Estimates, from a fitted model

For each compound: ML-estimated bandgap [eV]; ML-estimated volume per atom [Å³]; ML-estimated highest zone-center phonon frequency [cm⁻¹]
La2VCoSe6 | 0.17 22.4 280
Eu₄O₄S₃ | 1.77 17.38 480
In₀.₃Ga₀.₇As₀.₃₃P₀.₆₇ | 1.88 22.5 360
B₅FO₉Sr₂ | 7.11 11.08 1600
CsO₅PTi | 3.30 14.70 1100
Cs₂PbI₂.₉₇Br₃.₀₃ [Fm3̄m] | 1.65 41.4 170
La₁.₅₂Bi₀.₄₈Te₃ | 0.29 33.0 140
AlAs0.4Sb0.6 | 1.65 26.2 360
AsCa₂N₃ | 3.21 13.75 880
Gd₁.₈Sc₀.₂S₃ [Cmcm] | 2.16 22.2 350
K₂.₈₅Cs₀.₁₅YF₆ | 9.59 18.76 460
Al₂CdMg₄Te₈ [F4̄3m] | 2.49 31.7 330
Cs₄GeI₁₂Pd₃ [Pnma] | 0.95 40.8 220
Si2Ag | 0.95 18.11 440
Si₀.₀₃Ge₀.₉₇Te | 0.67 27.3 170
Rb₂.₇₉K₀.₂₁As | 0.72 41.4 130